Estimated by a model fitted to DFT

estimated HSE06 predicts that Va_{C}-mediated Sn_{C} diffusion in 3C-SiC (F-43m) (net charge 0) has a migration barrier of 6.15 eV.